Machine-learning estimates, not calculations

## film of spinel MgSc2S4(100) on cubic Si(100)
surrogate r2SCAN+rVV10 results
ideal work of separation: 1.32 J m-2

## film of α-Mg3Sb2(0001) on tetragonal LaOF(101)
surrogate r2SCAN+rVV10 results
ideal work of separation: 1.01 J m-2

## P21/m HfTe3(001) on Imma MgB7(010)
surrogate r2SCAN+rVV10 results
remark: this method failed a lab check: work of separation
ideal work of separation: 1.83 J m-2

## film of rutile IrO2(100) on tetragonal CuAu(101)
surrogate r2SCAN+rVV10 results
ideal work of separation: 1.83 J m-2